Estimated by a model fitted to DFT

* ErSb(100) grown on Bi2GeTe4(0001): ML-estimated r2SCAN+rVV10 (remark: this method failed a lab check: work of separation) work of separation 0.43 J/m2
* YIr2(111) grown on MgAg(111): ML-estimated r2SCAN+rVV10 work of separation 3.21 J/m2
* Fm-3m Ni(110) on F-43m CdSe(100): ML-estimated r2SCAN+rVV10 (remark: this method failed a lab check: work of separation) work of separation 1.77 J/m2
* ZrPtGe(100) grown on FePt(100): ML-estimated r2SCAN+rVV10 work of separation 4.61 J/m2
* ZrN(100) grown on TaP(001): ML-estimated r2SCAN+rVV10 work of separation 5.41 J/m2
* I4/mcm TiSb2(110) on Ibam SiS2(100): ML-estimated r2SCAN+rVV10 (remark: this method failed a lab check: work of separation) work of separation 0.39 J/m2
* Im-3m Li(100) on Im-3m W(110): ML-estimated r2SCAN+rVV10 work of separation 2.38 J/m2
* BeTe(110) grown on In6S7(100): ML-estimated r2SCAN+rVV10 work of separation 0.73 J/m2
* Ga(010)/Si3N4(10−10) (β-silicon nitride type) interface: ML-estimated r2SCAN+rVV10 (remark: this method failed its lab check) work of separation 1.78 J/m2
* CuMnAs(001) grown on YCuS2(100): ML-estimated r2SCAN+rVV10 (remark: this method failed a lab check: work of separation) work of separation 1.22 J/m2
* YMg(110) grown on MgSc2S4(110): ML-estimated r2SCAN+rVV10 (remark: this method failed a lab check: work of separation) work of separation 1.58 J/m2
* I-42m Cu2CdGeSe4(001) on Pa-3 PtP2(100): ML-estimated r2SCAN+rVV10 work of separation 0.86 J/m2